{"compound": "Bi4CaSe7", "space_group": "P-3m1", "method": "ML-r2SCAN+rVV10 and r2SCAN", "polaron-renormalised hole mass [m_0]": 0.51}